According to ML-DFT-HSE06, Au₂Si₂O₇ (Fd-3m, #227) (remark: without LO-TO splitting) has an ω_max(Γ) of 885 cm-1.
At the ML-r2SCAN0 level, B₆Sb₂PRh₃O₁₈ (Cmc2₁, #36) (remark: without LO-TO splitting) shows an ω_max(Γ) of 1397 cm-1.
According to ML-r2SCAN+rVV10, Ca₂Cu₃Si₂Bi₆ (I-4c2, #120) (remark: without LO-TO splitting) has an ω_max(Γ) of 318 cm-1.
At the ML-DFT-r2SCAN level, Sc₅BSe₄ (I4/m, #87) (remark: without LO-TO splitting) shows an ω_max(Γ) of 481 cm-1.
According to ML-r2SCAN+U, Al₂VFeSiBO₉ (P2₁, #4) (remark: without LO-TO splitting) has an ω_max(Γ) of 1092 cm-1.
At the ML-DFT-r2SCAN level, CsK₂AuO₂ (Pnma, #62) (remark: without LO-TO splitting) shows an ω_max(Γ) of 576 cm-1.
According to ML-DFT-r2SCAN, Ca₄Sc₂PaAl₂VO₁₄ (P-1, #2) (remark: without LO-TO splitting) has an ω_max(Γ) of 767 cm-1.
At the ML-DFT-r2SCAN level, ScGeNbO₆ (P-1, #2) (remark: without LO-TO splitting) shows an ω_max(Γ) of 837 cm-1.
At the ML-DFT-r2SCAN level, Na₄(PS₄)(SH) (P-1, #2) (remark: without LO-TO splitting) shows an ω_max(Γ) of 2132 cm-1.
According to ML-r2SCAN+rVV10, C₅H₄CoN₃O (Pnma, #62) (remark: without LO-TO splitting) has an ω_max(Γ) of 3383 cm-1.
At the ML-r2SCAN+rVV10 level, Ca₃AsP (Pmmn, #59) (remark: without LO-TO splitting) shows an ω_max(Γ) of 299 cm-1.
At the ML-DFT-r2SCAN level, RaSiO3 (C2/c) (remark: without LO-TO splitting) shows an ω_max(Γ) of 1081 cm-1.
At the ML-DFT-r2SCAN level, GeWO₄ (P-31m, #162) (remark: without LO-TO splitting) shows an ω_max(Γ) of 827 cm-1.
At the ML-DFT-r2SCAN level, RbNbB₂O₆ (Pmn2₁, #31) (remark: without LO-TO splitting) shows an ω_max(Γ) of 1502 cm-1.
At the ML-DFT-r2SCAN level, BaAg₂SnF₈ (P2/m, #10) (remark: without LO-TO splitting) shows an ω_max(Γ) of 539 cm-1.
At the ML-DFT-r2SCAN level, K₃NaZn₂F₉ (Pm, #6) (remark: without LO-TO splitting) shows an ω_max(Γ) of 494 cm-1.
According to ML-DFT-r2SCAN, Na₂O₃ (Cmmm, #65) (remark: without LO-TO splitting) has an ω_max(Γ) of 1036 cm-1.
According to ML-r2SCAN+rVV10, Nb₁₄S₅ (Pnma, #62) (remark: without LO-TO splitting) has an ω_max(Γ) of 401 cm-1.
According to ML-r2SCAN+U, Co2TeO6 (P42/mnm) (remark: without LO-TO splitting) has an ω_max(Γ) of 806 cm-1.
At the ML-DFT-r2SCAN level, Ir3O7 (P42/mnm) (remark: without LO-TO splitting) shows an ω_max(Γ) of 767 cm-1.
At the ML-r2SCAN+rVV10 level, Rb₂ZnSiTe₄ (I-42m, #121) (remark: without LO-TO splitting) shows an ω_max(Γ) of 343 cm-1.
At the ML-DFT-r2SCAN level, Y₂CuSnO₆ (P2₁/m, #11) (remark: without LO-TO splitting) shows an ω_max(Γ) of 671 cm-1.
According to ML-DFT-r2SCAN, NbPd3 (Pm-3m) (remark: without LO-TO splitting) has an ω_max(Γ) of 185 cm-1.
According to ML-DFT-HSE06, YBO3 (Pnma) (remark: without LO-TO splitting) has an ω_max(Γ) of 1386 cm-1.
At the ML-DFT-r2SCAN level, CrCo₃Pd₂S₄O₄ (P4/mbm, #127) (remark: without LO-TO splitting) shows an ω_max(Γ) of 663 cm-1.
According to ML-r2SCAN+U, Fe₃(CO₃)₂ (Pnnm, #58) (remark: without LO-TO splitting) has an ω_max(Γ) of 1492 cm-1.
According to ML-r2SCAN+rVV10, CuC₆N₂H₄SeCl (Ima2, #46) (remark: without LO-TO splitting) has an ω_max(Γ) of 3180 cm-1.
According to ML-r2SCANh, SrCaLaCuO6 (P21) (remark: without LO-TO splitting) has an ω_max(Γ) of 709 cm-1.
According to ML-DFT-r2SCAN, BeSiBiP (Cc, #9) (remark: without LO-TO splitting) has an ω_max(Γ) of 564 cm-1.
According to ML-r2SCAN+rVV10, K₃ScCr₂S₆ (C2/m, #12) (remark: without LO-TO splitting) has an ω_max(Γ) of 343 cm-1.
At the ML-HSEsol level, Cd₂ZnAlSi₂As₅S (P1, #1) (remark: without LO-TO splitting) shows an ω_max(Γ) of 455 cm-1.
According to ML-r2SCAN+rVV10, Ge8Se9 (R-3m) (remark: without LO-TO splitting) has an ω_max(Γ) of 226 cm-1.